rhombohedral ScNi3 [R-3m, #166] by ML-r2SCAN meta-GGA -> elastic stiffness C44 66.1 GPa
orthorhombic La2Te3O12 [Pbam, #55], T/K = 300 by ML-r2SCAN meta-GGA -> lattice thermal conductivity κl in the c direction 3.52 W/(m K)
Ta2B (001) deposited on K2O (111) by ML-r²SCAN+rVV10 -> interface dipole 2.97 eV
trigonal CaTi2F10 [P31, #144] by ML-r2SCAN meta-GGA -> energy separation to the next conduction band 0.01 eV